compound, space group, method, 589 nm refractive index
RbSeCl3, "P2_1/m, No. 11", ML-r²SCAN+rVV10 shifted to the HSE06 gap, 2.03
Mg2P2O7, P-1, ML-r²SCAN shifted to the HSE06 gap, 1.62
K2Rb4Na3Au3Br18, "Fddd, No. 70", ML-r²SCAN+rVV10 shifted to the HSE06 gap, 2.15
MnCaI4, C2/m, ML-r²SCAN+U+rVV10 shifted to the HSE06 gap, 2.10
Hf2O5 (hafnium oxide), "P2_12_12_1, No. 19", ML-r²SCAN+U shifted to the HSE06 gap, 2.04
RhSbXeF12, "C2, No. 5", ML-r²SCAN+rVV10 shifted to the HSE06 gap, 1.70
Ba2Al2O5 (barium aluminum oxide), "P4/mmm, No. 123", ML-r²SCAN shifted to the HSE06 gap, 1.92
C2Rb10Ni2F4N2O6P2, "C2/c, No. 15", ML-r²SCAN+rVV10 shifted to the HSE06 gap, 1.69